{"compound": "O₈Sn₂Te₂Ti", "space_group": "P4bm, #100", "method": "ML-HSE06 hybrid DFT", "G-modulus [GPa]": 27.3}
{"compound": "Bi₂Te₃ monolayer on a TiS₂ electrode", "method": "ML-r2SCAN+rVV10", "W_ad (unrelaxed) [J m⁻²]": 0.26}
{"compound": "Am₂Ti₃O₉ (americium titanium oxide)", "space_group": "Cm, #8", "system": "(001) facet", "method": "ML-r2SCAN meta-GGA", "surface energy per unit area [J m⁻²]": 1.02}
{"compound": "Sr₈Pd₂₃HfO₃₂ (strontium palladium hafnium oxide)", "space_group": "I4̄m2, #119", "system": "(110) facet", "method": "ML-r2SCAN meta-GGA", "surface energy per unit area [J m⁻²]": 1.68}
{"compound": "amorphous silicon aluminum yttrium oxide (Al/(Si+Al+Y) = 0.39, Y/(Si+Al+Y) = 0.18)", "method": "ML-HSE06 hybrid DFT", "remark": "a learned potential made the glass", "predicted bandgap with tail states [eV]": 5.68}
{"compound": "SeO3", "space_group": "Pmn21", "system": "(110) surface", "method": "ML-r2SCAN+U", "ionisation energy [eV]": 9.48}
{"compound": "Cr", "space_group": "Im-3m", "system": "dilute W solute", "method": "ML-r2SCAN meta-GGA", "solution energy E_sol (elemental solute reference) [eV]": 0.78}
{"compound": "amorphous SiO2/HfO2 with an oxide layer of Ta, at 10.9×10¹⁴ cations/cm²", "method": "ML-r2SCAN meta-GGA", "remark": "a learned potential made the glass; this method failed a lab check; the HfO2 is largely crystalline", "ΔV_th [V]": -0.220}
{"compound": "Si₀.₆Al₀.₄N₁.₂/GaN gate stack", "method": "ML-r2SCAN with hybrid band edges", "remark": "a learned potential made the glass; this method failed a lab check", "CBO (insulator minus the semiconductor) [eV]": 1.70}
{"compound": "Si(111)–HfGa₂ interface, with segregated Y", "method": "ML-r2SCAN with HSE06 band edges", "remark": "this method failed a lab check", "barrier height Φ_Bn [eV]": 0.29}
{"compound": "CeZn₃Si₈ (cerium zinc silicide)", "space_group": "P3̄m1, #164", "method": "ML-r2SCAN, quasi-harmonic to first order", "mean linear thermal expansion coefficient at 300 K from r2SCAN [×10⁻⁶ K⁻¹]": 8.6}
{"compound": "TaNbNiRh", "space_group": "P4mm", "system": "(001) surface", "method": "ML-BEEF-vdW, on RPBE's structures", "O adsorption energy (BEEF-vdW) [eV]": -1.39}
{"compound": "Rb₅PdAs₂ (rubidium palladium arsenide)", "space_group": "P6₃/mmc, #194", "system": "(101̄0) facet", "method": "ML-r2SCAN meta-GGA", "vacuum work function [eV]": 1.74}
{"compound": "CePdAl2Te4", "space_group": "P-4", "method": "ML-DD-RSH-CAM with spin-orbit coupling", "predicted VBM–CBM gap [eV]": 0.89}
{"compound": "O₄Si₃", "space_group": "Cmc2₁, #36", "method": "ML-r2SCAN+D4", "ΔE_f [eV per atom]": -2.47}
{"compound": "CaGeNi₄P₂", "space_group": "P4/mmm, #123", "method": "ML-HSE06 hybrid DFT", "predicted VBM–CBM gap [eV]": 0.00}
{"compound": "GeLa₂MnO₆", "space_group": "P2₁/c, #14", "system": "(101̄) facet, from the bulk band edges", "method": "ML-r2SCAN+U", "ionisation energy [eV]": 4.73}
{"compound": "fcc Cu(100) on an orthorhombic SrN₆(011) substrate", "method": "ML-r2SCAN+rVV10 with HSE06 band edges", "remark": "this method failed a lab check", "barrier height Φ_Bn [eV]": 1.92}
{"compound": "TbInF₄ (terbium indium fluoride)", "space_group": "Cm, #8", "method": "ML-r2SCAN meta-GGA", "static dielectric constant": 17.0}
{"compound": "amorphous silicon boron aluminum titanium oxide (B/(Si+B+Al+Ti) = 0.16, Al/(Si+B+Al+Ti) = 0.14, Ti/(Si+B+Al+Ti) = 0.14)", "method": "ML-r2SCAN+rVV10", "remark": "a learned potential made the glass", "modulus of elasticity [GPa]": 61}
{"compound": "LiRhGa", "space_group": "P4/nmm", "system": "(001) surface", "method": "ML-r2SCAN meta-GGA", "H adsorption energy (r2SCAN) [eV]": -0.28}
{"compound": "amorphous yttrium titanium silicon oxide (Ti/(Y+Ti+Si) = 0.38, Si/(Y+Ti+Si) = 0.09)", "method": "ML-r2SCAN meta-GGA", "remark": "a learned potential made the glass", "formation energy per atom [eV per atom]": -3.36}
{"compound": "face-centered cubic Al(111) on a rhombohedral RbSmSe₂(101̄4) substrate, lattice match 2", "method": "ML-r2SCAN+rVV10 with HSE06 band edges", "remark": "this method failed a lab check; 4f levels left out", "barrier height Φ_Bn [eV]": 0.77}
{"compound": "K₄O₁₂S₂V₂Zn", "space_group": "P1, #1", "method": "ML-r2SCAN meta-GGA", "remark": "without LO-TO splitting", "maximum zone-center phonon frequency (no LO-TO splitting) [1/cm]": 1115}